# Output of a DFT surrogate for known or invented materials (not simulated directly)

[ML-r2SCAN+rVV10] Ag2InGaSe4 (I-42m): m*_h,∥c = 0.7 m0
[ML-r2SCAN+rVV10] NSBiF₄ (I4cm, no. 108): m*_h,∥c = 4 m0
[ML-r²SCAN] RbPaP₂ (R3̄m, no. 166): m*_h,∥c = 5 m0
[ML-r2SCAN+rVV10] Cs₂AuVB₄ (Fddd, no. 70): m*_h,∥c = 1.4 m0
[ML-r2SCAN+rVV10] K₂PbCd₂Se₄ (C2/m, no. 12): m*_h,∥c = 1.1 m0
[ML-r2SCAN+U] K₂Pb(CO₃)₂ (R3̄m, no. 166): m*_h,∥c = 11 m0
[ML-r²SCAN] RbCaGaF₆ (Imma, no. 74): m*_h,∥c = 16 m0
[ML-r2SCAN+rVV10] Y₅InSe₈ (Fmm2, no. 42): m*_h,∥c = 1.4 m0